Approximate values from a learned model for known or invented materials.

Formula & Symmetry & System & Method & Remark & Result \\
\hline
MgRu2Te5 & Amm2 & - & ML-r²SCAN & - & electrical resistivity at 300 K 104 uOhm cm \\
C$_{10}$H$_{12}$ZnN$_{4}$O$_{4}$ & P-1 & - & ML-r²SCAN+rVV10 & without LO-TO splitting & ω$_{max}$(Γ) 3393 1/cm \\
interface of InAs with GaAs$_{0.6875}$Sb$_{0.3125}$, pseudomorphic on GaAs(001) & - & - & ML-HSE06 + spin-orbit coupling & this method failed a lab check & conduction band discontinuity ΔE$_{c}$ (positive if higher in GaAs$_{0.6875}$Sb$_{0.3125}$) 0.66 eV \\
Cmc2$_{1}$ Gd$_{3}$GaO$_{6}$(110) with a P6$_{3}$/mmc Pt$_{2}$B(0001) overlayer & - & - & ML-r²SCAN+rVV10 with HSE06 band edges & this method failed a lab check; 4f levels left out & n-type Schottky barrier 2.60 eV \\
BeMgSe$_{2}$ & P3m1 & - & ML-r²SCAN+rVV10 & - & estimated E$_{gap}$ 2.98 eV \\
CaIr2P2 & P3221 & N on P's site, in the growth that favours it most & ML-r²SCAN with HSE06 band edges & further charges may be stable & formation energy for E$_{F}$ in the middle of the band gap 2.54 eV \\
Si$_{0.6}$Ba$_{0.4}$O$_{1.6}$/4H-SiC interface & - & - & ML-r²SCAN with hybrid band edges & a learned potential made the glass; this method failed a lab check & conduction band discontinuity ΔE$_{c}$ (positive if higher in Si$_{0.6}$Ba$_{0.4}$O$_{1.6}$) 1.75 eV \\
BeBaGeTe$_{2}$P$_{6}$ & P2$_{1}$/c & neutral point defect V$_\text{P}$, under phosphorus-rich conditions & ML-r²SCAN & - & formation energy E$_{f}$ 1.32 eV \\